Output of a DFT surrogate for real and hypothetical materials (not calculations).

Formula  Symmetry  System  Functional  Ionization energy [eV]
Lu3ZnAlTe7  P63  (11-20) surface, from the bulk band edges  ML-HSE06  5.20
ZrSnO4  Cmmm, orthorhombic  (010)-oriented surface, from the bulk band edges  ML-HSE06  8.70
lithium disilicate (Li2Si2O5)  P21/c, monoclinic  (101)-oriented surface, from the bulk band edges  ML-r²SCAN+U  7.63
GaTi4SbO12  P21212, orthorhombic  (010)-oriented surface, from the bulk band edges  ML-HSE06  8.80
NH4LiWO4  Pna21, orthorhombic  (110)-oriented surface, from the bulk band edges  ML-r²SCAN  7.03
SrCdV2O7  Pnma  (100) surface, from the bulk band edges  ML-HSE06  8.26
arsenic trioxide (As2O3)  P21/m, monoclinic  (10-1)-oriented surface, from the bulk band edges  ML-HSE06  6.54
Y3LaO6  Cmc21, orthorhombic  (010)-oriented surface, from the bulk band edges  ML-HSE06  7.02